{"compound": "trigonal CdRh2S4", "space_group": "P31m", "method": "ML-DFT (r2SCAN)", "polaron-renormalized hole effective mass [m_0]": 2.31}
{"compound": "monoclinic ordered Ba0.5Sr0.25Ca0.25Se", "space_group": "P2/m", "method": "ML-r2SCAN+rVV10 and r2SCAN", "polaron-renormalized hole effective mass [m_0]": 1.00}
{"compound": "rhombohedral Ga3AsS3", "space_group": "R3m", "method": "ML-r2SCAN+rVV10 and r2SCAN", "polaron-renormalized hole effective mass [m_0]": 1.18}
{"compound": "orthorhombic Rb2NiP2", "space_group": "Immm", "method": "ML-r2SCAN+rVV10 and r2SCAN", "polaron-renormalized hole effective mass [m_0]": 2.72}
{"compound": "orthorhombic Ba2BiAlS5", "space_group": "Cmc21", "method": "ML-r2SCAN+rVV10 and r2SCAN", "polaron-renormalized hole effective mass [m_0]": 2.41}
{"compound": "orthorhombic LaAuSe2", "space_group": "Pbcm", "method": "ML-r2SCAN+rVV10 and r2SCAN", "polaron-renormalized hole effective mass [m_0]": 0.65}
{"compound": "trigonal ScAl2COP", "space_group": "P3", "method": "ML-DFT (r2SCAN)", "polaron-renormalized hole effective mass [m_0]": 0.85}
{"compound": "orthorhombic La3CuO6", "space_group": "Cmc21", "method": "ML-DFT (r2SCAN)", "polaron-renormalized hole effective mass [m_0]": 7.1}
{"compound": "Hg2SrTe3", "space_group": "Immm", "method": "ML-r2SCAN+rVV10 and r2SCAN", "polaron-renormalized hole effective mass [m_0]": 0.52}
{"compound": "Cs2GeSbOS3I", "space_group": "P21", "method": "ML-DFT (r2SCAN)", "polaron-renormalized hole effective mass [m_0]": 6.5}
{"compound": "orthorhombic ordered Ga0.2In0.8Sb", "space_group": "Imm2", "method": "ML-r2SCAN+rVV10 and r2SCAN", "polaron-renormalized hole effective mass [m_0]": 0.210}
{"compound": "AlGa3P4", "space_group": "F-43m", "method": "ML-DFT (r2SCAN)", "polaron-renormalized hole effective mass [m_0]": 0.53}
{"compound": "monoclinic ordered BaSr3Bi2Se4.5S2.5", "space_group": "P21", "method": "ML-r2SCAN+rVV10 and r2SCAN", "polaron-renormalized hole effective mass [m_0]": 1.20}
{"compound": "NaNb3O8", "space_group": "P21/c", "method": "ML-DFT (r2SCAN)", "polaron-renormalized hole effective mass [m_0]": 15.0}
{"compound": "orthorhombic K2MgTiS4", "space_group": "Fddd", "method": "ML-r2SCAN+rVV10 and r2SCAN", "polaron-renormalized hole effective mass [m_0]": 3.66}
{"compound": "La10Ti5Zn5S12O18", "space_group": "P21", "method": "ML-DFT (r2SCAN)", "polaron-renormalized hole effective mass [m_0]": 2.38}
{"compound": "tetragonal Nb2Co2AgSb", "space_group": "I-42d", "method": "ML-DFT (r2SCAN)", "polaron-renormalized hole effective mass [m_0]": 0.94}
{"compound": "SrCaZnSb2", "space_group": "Cmc21", "method": "ML-r2SCAN+rVV10 and r2SCAN", "polaron-renormalized hole effective mass [m_0]": 0.303}
{"compound": "Al13As8PO34", "space_group": "C2/m", "method": "ML-DFT (r2SCAN)", "polaron-renormalized hole effective mass [m_0]": 11.0}
{"compound": "orthorhombic Ca3BCNBr2", "space_group": "Pnma", "method": "ML-DFT (r2SCAN)", "polaron-renormalized hole effective mass [m_0]": 7.3}
{"compound": "Cs4BiSb3", "space_group": "P-1", "method": "ML-DFT (r2SCAN)", "polaron-renormalized hole effective mass [m_0]": 2.00}
{"compound": "monoclinic lithium triniobate", "space_group": "C2/c", "method": "ML-DFT (r2SCAN)", "polaron-renormalized hole effective mass [m_0]": 7.5}
{"compound": "orthorhombic Gd2CrWN6", "space_group": "Pcca", "method": "ML-DFT (r2SCAN)", "polaron-renormalized hole effective mass [m_0]": 1.92}
{"compound": "orthorhombic Zn6Si3Sn3As8P4", "space_group": "Pnnm", "method": "ML-r2SCAN+rVV10 and r2SCAN", "polaron-renormalized hole effective mass [m_0]": 0.344}